Surrogate-model predictions for known or invented materials (not simulated directly):

With ML-r2SCAN with hybrid band edges, we obtain for the interface between Tm₀.₉La₀.₁O₁.₅ and InP (remark: a learned potential made the glass; this method failed a lab check; 4f levels left out) a conduction band discontinuity (Tm₀.₉La₀.₁O₁.₅ relative to InP) of 2.40 eV. With ML-r2SCAN with hybrid band edges, we obtain for the interface between Hf₀.₆Zr₀.₄S₂ and 4H-SiC (remark: a learned potential made the glass; this method failed a lab check) a conduction band discontinuity (Hf₀.₆Zr₀.₄S₂ relative to 4H-SiC) of 0.17 eV. With ML-r2SCAN with hybrid band edges, we obtain for the interface between Zr₀.₈Sr₀.₂Se₁.₁N₀.₄₇ and GaP (remark: a learned potential made the glass; this method failed a lab check) a conduction band discontinuity (Zr₀.₈Sr₀.₂Se₁.₁N₀.₄₇ relative to GaP) of 0.45 eV. With ML-r2SCAN with hybrid band edges, we obtain for the interface between Ti₀.₇Si₀.₃O₂ and 4H-SiC (remark: a learned potential made the glass; this method failed a lab check) a conduction band discontinuity (Ti₀.₇Si₀.₃O₂ relative to 4H-SiC) of 0.19 eV. With ML-r2SCAN with hybrid band edges, we obtain for amorphous Ti0.9Si0.1O2 on Ge (remark: a learned potential made the glass; this method failed a lab check) a conduction band discontinuity (Ti₀.₉Si₀.₁O₂ relative to Ge) of 1.24 eV. Calculations on the interface between Er₂Ge₂O₇ and Ge with ML-r2SCAN with hybrid band edges (remark: a learned potential made the glass; this method failed a lab check; 4f levels left out) yield a conduction band discontinuity (Er₂Ge₂O₇ relative to Ge) of 1.98 eV. Calculations on the interface between Hf₀.₈Be₀.₂O₁.₈ and GaN with ML-r2SCAN with hybrid band edges (remark: a learned potential made the glass; this method failed a lab check) yield a conduction band discontinuity (Hf₀.₈Be₀.₂O₁.₈ relative to GaN) of 1.99 eV. With ML-r2SCAN with hybrid band edges, we obtain for the interface between Te₀.₅Zr₀.₅O₁.₄₅N₀.₃₆ and 4H-SiC (remark: a learned potential made the glass; this method failed a lab check) a conduction band discontinuity (Te₀.₅Zr₀.₅O₁.₄₅N₀.₃₆ relative to 4H-SiC) of -0.17 eV. Calculations on the interface between Zr₀.₉Y₀.₁O₁.₉₅ and 4H-SiC with ML-r2SCAN with hybrid band edges (remark: a learned potential made the glass; this method failed a lab check) yield a conduction band discontinuity (Zr₀.₉Y₀.₁O₁.₉₅ relative to 4H-SiC) of 0.29 eV. With ML-r2SCAN with hybrid band edges, we obtain for the interface between Mg₀.₅Si₀.₅O₀.₉₁N₀.₃₉ and SiGe (remark: a learned potential made the glass; this method failed a lab check) a conduction band discontinuity (Mg₀.₅Si₀.₅O₀.₉₁N₀.₃₉ relative to SiGe) of 2.33 eV. Calculations on amorphous Sc0.5Si0.5N1.17 on 4H-SiC with ML-r2SCAN with hybrid band edges (remark: a learned potential made the glass; this method failed a lab check) yield a conduction band discontinuity (Sc₀.₅Si₀.₅N₁.₁₇ relative to 4H-SiC) of 0.55 eV. Calculations on amorphous HfMgO3 on GaAs with ML-r2SCAN with hybrid band edges (remark: a learned potential made the glass; this method failed a lab check) yield a conduction band discontinuity (HfMgO₃ relative to GaAs) of 2.13 eV.